| Formula | Symmetry | Theory | Formation energy [eV per atom] |
|---|---|---|---|
| orthorhombic La4Mn5Al6Rh2 | Cmcm, orthorhombic | ML-DFT-r2SCAN | -0.49 |
| tetragonal Mn5Co3 | P4/mmm, tetragonal | ML-DFT-r2SCAN | -0.16 |
| monoclinic Sn7B2S | P21/m, monoclinic | ML-DFT-r2SCAN | -0.01 |
| cubic CaAu3Ga | Pa-3, cubic | ML-DFT-r2SCAN | -0.56 |
| tetragonal La3BC3 | P4/mmm, tetragonal | ML-DFT-r2SCAN | -0.35 |
| tetragonal Li3Al5O8(OH)2 | P41212, tetragonal | ML-DFT-r2SCAN | -2.79 |
| tetragonal BaBeO2 | P-4m2, tetragonal | ML-r2SCAN+U | -2.77 |
| tetragonal Ag2CaSnTe4 | I-42m, tetragonal | ML-HSE06+D3 | -0.47 |
| monoclinic Ti7W2C6Sb2 | C2/m, monoclinic | ML-DFT-r2SCAN | -0.71 |
| tetragonal Zn2MoO5 | I41/a, tetragonal | ML-r2SCAN+U | -1.79 |
| monoclinic SnNiGa2Cr2O8 | C2, monoclinic | ML-r2SCAN+U | -1.98 |
| Ba2SrB3H3O9 | Pm | ML-DFT-r2SCAN | -2.55 |
| monoclinic TlIn(NO3)2 | C2/c, monoclinic | ML-DFT-r2SCAN | -0.75 |
| Fr2BaCuF6 | Pna21 | ML-DFT-r2SCAN | -2.96 |
| TlPd2TiO5 | P-3m1 | ML-DFT-r2SCAN | -1.45 |
| orthorhombic Zn5Rh3 | Cmmm, orthorhombic | ML-DFT-r2SCAN | -0.38 |